Machine-learning estimates, not calculations

Pt2B(0001) (P63/mmc)/Ti8C5(01-15) (R-3m) interface by estimated r2SCAN+rVV10 -> work of interfacial separation 4.31 J/m^2
CdZnTe2(001) (P-4m2) [zincblende (100)]/CdSe(110) (F-43m) interface by estimated r2SCAN+rVV10 -> work of interfacial separation 0.43 J/m^2
NbIr3(100) (Pm-3m)/RbCl(110) (Fm-3m) interface by estimated r2SCAN+rVV10 (remark: this method failed a lab check: work of separation) -> work of interfacial separation 0.61 J/m^2
Fm-3m CsH(100) on Cmcm CaSO4(010) by estimated r2SCAN+rVV10 -> work of interfacial separation 0.35 J/m^2
PbS(100) (Fm-3m)/PdP2O6(010) (Pmna) interface by estimated r2SCAN+rVV10 -> work of interfacial separation 0.55 J/m^2
Fm-3m ZrN(100) on Fd-3m YIr2(100) by estimated r2SCAN+rVV10 -> work of interfacial separation 2.81 J/m^2
Ru(10-10) (P63/mmc)/Tc(10-10) (P63/mmc) interface by estimated r2SCAN+rVV10 -> work of interfacial separation 6.62 J/m^2
ZnSnAs2(110) (I-42d)/C(110) (Fd-3m) interface by estimated r2SCAN+rVV10 -> work of interfacial separation 2.14 J/m^2
Cmcm VB(010) on I-43d Y2C3(100) by estimated r2SCAN+rVV10 -> work of interfacial separation 3.51 J/m^2
WC(10-10) (P-6m2)/Sr(10-10) (P63/mmc) interface by estimated r2SCAN+rVV10 -> work of interfacial separation 2.68 J/m^2
PtCoO2(11-20) (R-3m)/TaS2(0001) (P63/mmc) interface by estimated r2SCAN+rVV10 -> work of interfacial separation 1.32 J/m^2
Fm-3m InTe(111) on P42/mnm TaO2(101) by estimated r2SCAN+rVV10 -> work of interfacial separation 1 J/m^2
P63/mmc Ti(0001) on P2/c InTaO4(110) by estimated r2SCAN+rVV10 (remark: this method failed a lab check: work of separation) -> work of interfacial separation 3.47 J/m^2
ThSe2(001) (Pnma)/BN(0001) (P63/mmc) interface by estimated r2SCAN+rVV10 -> work of interfacial separation 0.3 J/m^2
Rh(100) (Fm-3m)/Zr2Se(100) (Pnnm) interface by estimated r2SCAN+rVV10 -> work of interfacial separation 3.92 J/m^2
PtSi(011) (Pnma)/ThIr5(10-10) (P6/mmm) interface by estimated r2SCAN+rVV10 -> work of interfacial separation 3.43 J/m^2
P-6m2 MoP(10-10) on P-421m BaSe3(001) by estimated r2SCAN+rVV10 (remark: this method failed a lab check: work of separation) -> work of interfacial separation 1 J/m^2
GeTe(100) (Fm-3m)/RbF(100) (Fm-3m) interface by estimated r2SCAN+rVV10 -> work of interfacial separation 0.22 J/m^2
W(111) (Im-3m)/HoTl(111) (Pm-3m) interface by estimated r2SCAN+rVV10 -> work of interfacial separation 3.39 J/m^2
Ta3Al2C(100) (P4132)/Pd(111) (Fm-3m) interface by estimated r2SCAN+rVV10 -> work of interfacial separation 4.78 J/m^2
Fm-3m AcH2(111) on P-31m Ta2N(0001) by estimated r2SCAN+rVV10 -> work of interfacial separation 2.5 J/m^2
ZnTe(110) (F-43m)/RuSb2(010) (Pnnm) interface by estimated r2SCAN+rVV10 -> work of interfacial separation 0.97 J/m^2
Cr5B3(001) (I4/mcm)/SiS2(010) (Ibam) interface by estimated r2SCAN+rVV10 (remark: this method failed a lab check: work of separation) -> work of interfacial separation 3.14 J/m^2
Hf2Ge(112) (I4/mcm)/La2O3(0001) (P-3m1) interface by estimated r2SCAN+rVV10 (remark: this method failed a lab check: work of separation) -> work of interfacial separation 1.77 J/m^2
ScAl3(100) (Pm-3m)/TmMg(100) (Pm-3m) interface by estimated r2SCAN+rVV10 -> work of interfacial separation 2.51 J/m^2
ZrO2(100) (Pca21)/B(01-12) (R-3m) interface by estimated r2SCAN+rVV10 -> work of interfacial separation 2.88 J/m^2
YB12(111) (Fm-3m)/Er(0001) (P63/mmc) interface by estimated r2SCAN+rVV10 -> work of interfacial separation 4.75 J/m^2
Ta2Se(001) (P4/nmm)/Zr9S2(001) (I41/amd) interface by estimated r2SCAN+rVV10 -> work of interfacial separation 1.64 J/m^2
Mo3Si(100) (Pm-3n)/Ca2ZnN2(001) (I4/mmm) interface by estimated r2SCAN+rVV10 (remark: this method failed a lab check: work of separation) -> work of interfacial separation 2.47 J/m^2
Nb3Si2(110) (P4/mbm)/TiSe2(0001) (P-3m1) interface by estimated r2SCAN+rVV10 -> work of interfacial separation 1.75 J/m^2
Cu6Sn5(001) (C2/c)/Co2Si(100) (Pnma) interface by estimated r2SCAN+rVV10 -> work of interfacial separation 3.38 J/m^2
Pt2Si(100) (I4/mmm)/Be(0001) (P63/mmc) interface by estimated r2SCAN+rVV10 -> work of interfacial separation 3.27 J/m^2